# ML estimates (not simulated directly)

We ran ML-HSE06 + spin-orbit coupling on the junction between Ga$_{0.25}$Al$_{0.75}$As and In$_{0.375}$Ga$_{0.625}$As$_{0.0625}$P$_{0.9375}$, strained to GaAs (001) (remark: this method failed a lab check) and found that its valence band offset ΔE$_v$ (positive if lower in the second layer) is 0.0 eV. When In0.125Al0.875As/AlAs0.8125Sb0.1875 on GaAs(110) is calculated with ML-HSE06 + spin-orbit coupling (remark: this method failed a lab check), the valence band offset ΔE$_v$ (positive if lower in the second layer) is -0.3 eV.